Estimates, from a fitted model

OK so MnSb1.92Bi0.08Te4 has an ML-estimated thermal conductivity κ of 1.0 W/(m K).

Reminder to self: ML-estimated enthalpy of formation ΔH_f of KVZnO4 = -2.27 eV/atom.